Values estimated by a neural network for real and hypothetical materials (not simulated directly)

Calculations on Mo3CoPtN in Fm-3 with ML-DFT (r2SCAN) yield an enthalpy of formation of -0.28 eV/atom.

Calculations on N on O's site in Pb5Zr4TiO15 in Cm (in the growth that favours it most) with ML-r²SCAN with HSE06 band edges (remark: further charges may be stable) yield a ΔHf (EF = E_VBM + Eg/2) of 2.62 eV.